Surrogate-model predictions

* interface between CuPd (110) and ZrSi2 (001) (C49 type): ML-r2SCAN+rVV10 (remark: this method has passed no lab check, and failed one on pairs that react) ideal work of separation (W_sep) 3.51 J/m²
* F-43m ZnS(110) on Pna21 CdP2(110): ML-r2SCAN+rVV10 separation work 0.62 J/m²
* cubic PtSn2 (111)/α-Pt2Si (101) interface: ML-r2SCAN+rVV10 separation work 1.8 J/m²
* Pm-3m TiTc(110) on P63/mmc Hf2S(10-12): ML-r2SCAN+rVV10 separation work 3.61 J/m²
* cubic ZrOS (100)/tetragonal Cu2ZnSnSe4 (001) interface: ML-r2SCAN+rVV10 separation work 1.74 J/m²
* pyrochlore Bi2Ir2O7 (100)/cubic NiAl (110) interface: ML-r2SCAN+rVV10 separation work 1.7 J/m²
* B20 PdGa (111)/monoclinic Ir4Si5 (001) interface: ML-r2SCAN+rVV10 separation work 3.35 J/m²
* tetragonal ZrSiS (001)/tetragonal ZrO2 (100) interface: ML-r2SCAN+rVV10 (remark: this method failed a lab check: work of separation) separation work 0.8 J/m²
* cubic KMgF3 (100)/orthorhombic Bi2TeO5 (100) interface: ML-r2SCAN+rVV10 separation work 0.73 J/m²
* pyrite-type PdSb2 (111)/hexagonal ScB2 (0001) interface: ML-r2SCAN+rVV10 separation work 2.95 J/m²
* cubic FeRh (100)/rhombohedral Sb2Te2Se (0001) interface: ML-r2SCAN+rVV10 (remark: this method failed a lab check: work of separation) separation work 1.84 J/m²
* hexagonal AlB2 (10-11)/cubic LuMg (110) interface: ML-r2SCAN+rVV10 separation work 2.74 J/m²
* monoclinic TaSb2 (10-1)/CsCl-type SmRh (100) interface: ML-r2SCAN+rVV10 separation work 2.65 J/m²
* hexagonal BN (0001)/hexagonal Li3P (10-10) interface: ML-r2SCAN+rVV10 separation work 0.22 J/m²
* L12 NbIr3 (100)/tetragonal CuAl2 (211) interface: ML-r2SCAN+rVV10 separation work 5.35 J/m²
* Fd-3m MgCu2(110) on Pbam Ti9Se2(100): ML-r2SCAN+rVV10 separation work 3.3 J/m²
* tetragonal Pd4Se (100)/rhombohedral ZnTiO3 (0001) interface: ML-r2SCAN+rVV10 (remark: this method failed a lab check: work of separation) separation work 1.42 J/m²
* trigonal SiTe2 (0001)/monoclinic BiO2 (111) interface: ML-r2SCAN+rVV10 (remark: this method failed a lab check: work of separation) separation work 1.2 J/m²
* trigonal SrMg2As2 (0001)/cubic LaN (100) interface: ML-r2SCAN+rVV10 separation work 1.25 J/m²
* tetragonal Zr3Ge (100)/hexagonal MnAs (10-10) interface: ML-r2SCAN+rVV10 separation work 2.9 J/m²
* interface between Be (0001) and V2C (110) (ζ-Fe2N type): ML-r2SCAN+rVV10 (remark: this method has passed no lab check, and failed one on pairs that react) ideal work of separation (W_sep) 3.69 J/m²
* orthorhombic PtGe2 (101)/orthorhombic Sc2Se3 (001) interface: ML-r2SCAN+rVV10 (remark: this method failed a lab check: work of separation) separation work 0.87 J/m²
* cubic LaSe (100)/CrB-type NiB (010) interface: ML-r2SCAN+rVV10 separation work 2.02 J/m²
* D0a TaNi3 (001)/orthorhombic NiSi (011) interface: ML-r2SCAN+rVV10 separation work 3.81 J/m²